Estimated by a model fitted to DFT

Within ML-HSE06, Ag on La's site next to As on La's site in hexagonal La2O3 (space group P-3m1) (remark: shallow levels aren't counted) is found to have a (−4/−6) CTL above the VBM of 4.72 eV.
Within ML-HSE06, a tantalum atom occupying a lanthanum lattice site adjacent to a chromium interstitial defect in rhombohedral lanthanum aluminum oxide (remark: shallow levels aren't counted) is found to have an acceptor ionization energy (0/−1) of 4.86 eV.
Within ML-HSE06, a gallium atom occupying a tin lattice site adjacent to a tantalum atom occupying a tin lattice site in α-stannous oxide (space group P4/nmm, no. 129) (remark: shallow levels aren't counted) is found to have a (+1/0) CTL above the VBM of 0.01 eV.
Zr on Mo's site next to a vacancy of Mo in 2H-MoS2 (space group P63/mmc) was studied in ML-HSE06 (remark: shallow levels aren't counted), where its acceptor ionization energy (0/−1) equals 0.02 eV.
A fluorine atom occupying an oxygen lattice site adjacent to a silicon atom occupying a zirconium lattice site in monoclinic ordered Hf0.5Zr0.5O2 (space group Pc, no. 7) (alloy with ordered site occupancy) was studied in surrogate HSE06 (remark: shallow levels aren't counted), where its (+1/−1) CTL above the VBM equals 4.94 eV.
Within ML-estimated HSE06, an iodine atom occupying a germanium lattice site adjacent to an antimony atom occupying a silicon lattice site in zinc-blende Si0.5Ge0.5 (space group F-43m, no. 216) (alloy with ordered site occupancy) (remark: shallow levels aren't counted) is found to have a (+1/0) CTL above the VBM of 0.8 eV.
Within ML-predicted HSE06, a chlorine atom occupying an oxygen lattice site adjacent to a nitrogen interstitial defect in rutile germanium oxide (space group P4_2/mnm, no. 136) (remark: shallow levels aren't counted) is found to have a (+3/+2) CTL above the VBM of 0.48 eV.
Within estimated HSE06, a carbon atom occupying an oxygen lattice site adjacent to a scandium atom occupying an aluminum lattice site in α-aluminium oxide (remark: shallow levels aren't counted) is found to have a (+3/+2) CTL above the VBM of 2.22 eV.